Within ML-r²SCAN, a (0001)-oriented ZnTi₃Ca₂ surface (P6₃/mmc) is found to have an E_ad of N using r²SCAN of -2.5 eV. Within ML-RPBE, the (111) surface of Rh3BiH (Pm-3m) is found to have a DFT-RPBE COOH adsorption energy of -0.8 eV. Within an ML model of the study of adsorption in HSE06 (starting from r2SCAN's structures), a (111)-oriented AlInIr surface (Cmce) is found to have an E_ads of COOH (HSE06) of -1.5 eV. a (102)-oriented FeCaN surface (P4₂/mmc) was studied in ML-RPBE, where its DFT-RPBE OH adsorption energy equals -1.6 eV. a (010)-oriented Sn₃Au₂Ta surface (Pmma) was studied in an ML model of the study of adsorption in HSE06+D4 (starting from r2SCAN+rVV10's structures), where its ΔE_ads(CO) at the HSE06-D4 level equals -0.7 eV. Within ML-RPBE, the (110) surface of InCo (Pm-3m) is found to have a DFT-RPBE CO adsorption energy of -1.6 eV. a (102)-oriented Zn₂Zr₄Te₃PN₂ surface (P1) was studied in ML-r²SCAN, where its ΔE_CH₃* (r2SCAN) equals 0.0 eV. Within ML-RPBE, a (11-1)-oriented TiSiO₄ surface (P2/c) is found to have an E_ads(H) from RPBE of 0.0 eV.